Approximate values from a learned model for real and hypothetical materials

ML-r2SCAN run on Ca3Cu5F12 in P-62m finished: plasma energy = 0.60 eV